Estimates for ideal, clean interfaces

formula	theory	remark	ideal work of separation [J m⁻²]
Pm-3m SrTl(110) on Fm-3m Pt(111)	estimated r2SCAN+rVV10	-	3.16
film of Fm-3m LuN(100) on P21/c ZrO2(11-1)	estimated r2SCAN+rVV10	-	1.23
film of P-62m Pt2Ge(11-21) on Pnnm FeP2(001)	estimated r2SCAN+rVV10	this method failed a lab check: work of separation	2.86
film of P6222 NbGe2(0001) on Fm-3m Pd(111)	estimated r2SCAN+rVV10	-	4.08
film of R-3c GaF3(10-14) on R-3m Al4C3(0001)	estimated r2SCAN+rVV10	-	0.69
Fm-3m Al(100) on Pbcn FeAl3Si2(001)	estimated r2SCAN+rVV10	-	2.07
film of I4/mcm Mo5Si3(110) on I-43d Th3P4(110)	estimated r2SCAN+rVV10	this method failed a lab check: work of separation	2.97
film of Fd-3m LuIr2(100) on Fm-3m KH(110)	estimated r2SCAN+rVV10	this method failed a lab check: work of separation	1.69
film of I4/mcm Ta5Ge3(110) on Pm-3m Cu3Au(100)	estimated r2SCAN+rVV10	-	3.81
film of Fm-3m Fe3Al(110) on P63/mmc Hf(10-11)	estimated r2SCAN+rVV10	-	3.91
film of P4/mbm Hf3Si2(100) on Pm-3m Cu3Au(110)	estimated r2SCAN+rVV10	-	3.54
P21/m TaSe3(10-1) on P-3m1 Ge2As2Te5(0001)	estimated r2SCAN+rVV10	this method failed a lab check: work of separation	0.24
Fddd TiGe2(111) on Immm Nb3B4(101)	estimated r2SCAN+rVV10	-	3.14
Pm-3m YAg(100) on I4/mcm Co2B(110)	estimated r2SCAN+rVV10	-	4.78
P63/mmc Be(0001) on Pmc21 AlGaN2(110) [wurtzite (10-10)]	estimated r2SCAN+rVV10	this method failed a lab check: work of separation	1.97
film of P63/mmc Be(0001) on F-43m SiC(111)B	estimated r2SCAN+rVV10	this method failed a lab check: work of separation	3.09
film of P6/mmm YB2(11-20) on Fd-3m SrPd2(111)	estimated r2SCAN+rVV10	-	2.17
film of Im-3m W(110) on I-42d CdSnAs2(101)	estimated r2SCAN+rVV10	this method failed a lab check: work of separation	2.38
film of Cmcm ZrSi2(021) on Pnma IrGe(101)	estimated r2SCAN+rVV10	-	3.34
film of I41/a BaAu2O4(100) on Pmn21 Cu2CdGeS4(110)	estimated r2SCAN+rVV10	-	1.19
film of Cmcm YGe3(001) on R-3m RbDyO2(0001)	estimated r2SCAN+rVV10	this method failed a lab check: work of separation	0.35
I4/mmm BaO2(001) on Pm-3m KMgF3(100)	estimated r2SCAN+rVV10	-	1.14
film of Pm-3m SmRh(100) on P63/mmc Tc(10-11)	estimated r2SCAN+rVV10	-	4.49
film of Im-3m Na(100) on P63/mmc BaAgP(10-12)	estimated r2SCAN+rVV10	this method failed a lab check: work of separation	0.64